Estimates for ideal, clean interfaces

estimated r2SCAN+rVV10 predicts that P4mm BaTiO3(110) on F-43m ScPdSb(110) has a work of separation of 1.6 J/m².
estimated r2SCAN+rVV10 predicts that the I4/mcm Cr5B3 (112)/Cmcm YGe3 (010) interface has a work of separation of 3.41 J/m².
estimated r2SCAN+rVV10 predicts that the C2/c Pd5B2 (201)/I4/mcm BaTe2 (100) interface (remark: this method failed a lab check: work of separation) has a work of separation of 1.42 J/m².
estimated r2SCAN+rVV10 gives P21/m ZrTe3(001) on Im-3m Ta(110) a work of separation of 1.94 J/m².
estimated r2SCAN+rVV10 predicts that the P6/mmm LaZn5 (11-21)/Pnma Nb2C (100) interface has a work of separation of 3.48 J/m².
estimated r2SCAN+rVV10 predicts that the Pm-3m TiIr3 (100)/P6_3/mmc GaSe (0001) interface (remark: this method failed a lab check: work of separation) has a work of separation of 1.31 J/m².
estimated r2SCAN+rVV10 predicts that the P6/mmm YB2 (10-11)/Fm-3m DyH2 (111) interface has a work of separation of 1.76 J/m².
estimated r2SCAN+rVV10 predicts that the Fm-3m Ca (100)/P6_3/mmc Mg (0001) interface has a work of separation of 1.13 J/m².